compound & theory & remark & hole barrier from the first layer into the second [eV] \\
\hline
Hg0.5625Zn0.4375Se/Hg0.1875Mg0.8125Se on GaSb(001) & ML-HSE06 with spin–orbit coupling & this method failed a lab check & 0.71 \\